Values estimated by a neural network (not calculations)

Calculations on the NiP/3C-SiC(100) metal-semiconductor junction with ML-r2SCAN with HSE06 band edges (remark: this method failed a lab check) yield an Ec − EF at the interface of 0.47 eV. With ML-DFT-HSE06, we obtain for Sb vacancy in K6Na3GaSb4 (space group P63/mmc) (remark: further charges may be stable) a transition level ε(+/0) measured from the VBM of 1.29 eV. Calculations on Mn2V2Pd (space group No. 61) with ML-DFT-r2SCAN yield a predicted bandgap of 0.00 eV. With ML-r2SCAN+rVV10, we obtain for Tl9SmTe6 (100) (space group No. 87) (remark: 4f levels left out) a valence band maximum below the vacuum level of 4.28 eV.